The numbers that follow are not calculations or measurements: all are machine-learned estimates of what the specified method would give. Some random noise has been added.

The predicted pairing energy (isolated neutral defects minus neutral pair, positive if bound) for an extra O atom between lattice sites and interstitial Hf side by side in crystalline InGaZnO4, with Ga and Zn ordered in rows, using estimated HSE06, is 4.14 eV.
The estimated HSE06 data give the pair binding energy for F at an interstitial site and an extra Cl atom between lattice sites side by side in InP (remark: all defects neutral) as 0.84 eV.
As for the Cl_Sb substitutional defect adjacent to one F atom in an interstitial position in GaSb (F-43m), the pair binding strength (energy by which the neutral pair lies below its separate neutral constituents) with estimated HSE06 comes out at 1.70 eV.
The short answer is that the estimated HSE06 pair binding energy for a defect pair in monolayer MoTe2 with Sn on the Te sublattice next to an extra Zr atom on the monolayer (remark: all defects neutral) is about -0.3 eV.
Method: estimated HSE06; property: neutral binding energy (referenced to the two isolated neutral defects, positive if pairing is favoured); structure: the 1NN complex of the S monovacancy with vanadium occupying one Mo site in bulk 2H-MoS2; value: 1.1 eV.
Estimated neutral binding energy (referenced to the two isolated neutral defects, positive if pairing is favoured) for a single S adatom immediately neighbouring Ni occupying one Te site in monolayer MoTe2 (estimated HSE06): 2.3 eV.
Estimated HSE06 predicts the neutral-pair binding energy for the centre in β-Ga2O3 resulting from the capture of an extra Ag atom between lattice sites by the V_O defect to be 2.1 eV.
Question: For the nearest-neighbour configuration of Al at an interstitial site and Re at a site normally held by Ca in CaF2 (remark: all defects neutral), what is the defect-pair binding energy in estimated HSE06? Answer: 2.1 eV.
As for a complex of a single Mg atom replacing Ti and the Ag_i defect at nearest-neighbour separation in SrTiO3, the pair dissociation energy (energy needed to split the neutral pair into isolated neutral defects) with estimated HSE06 comes out at 3.5 eV.
Property: neutral-pair binding energy (positive when the pair is more stable than its separate neutral parts); system: the Te_C substitutional defect and interstitial H on neighbouring sites in 4H-SiC; estimated HSE06 value: 0.5 eV.
In the estimated HSE06 description of ZnO (P63mc) with the V_Zn defect sitting right next to Mn at an interstitial site, the pair stabilization energy (energy saved by combining two neutral defects into a neutral complex) is 7.01 eV.
With the estimated HSE06 functional, the pair stabilization energy (energy saved by combining two neutral defects into a neutral complex) for a single O interstitial with the Cl_O substitutional defect as its nearest neighbour in rock-salt MgO works out to 3.3 eV.
The estimated HSE06 prediction for the complex binding energy (sum of the two neutral formation energies minus that of the neutral pair) of the first-neighbour pair formed by O at an interstitial site and Ta at an interstitial site in 4H-SiC is 2.3 eV.
In the case of polar orthorhombic HfO2 with one Co atom in place of a host Hf atom sitting right next to substitutional Bi on the Hf site, the binding energy (energy released when two neutral defects form a neutral pair) from estimated HSE06 is 4.4 eV.
This section concerns the first-neighbour pair formed by substitutional P on the O site and the V_O defect in ZrSiO4 (I41/amd), whose pair binding strength (energy by which the neutral pair lies below its separate neutral constituents) in estimated HSE06 is 2.90 eV.
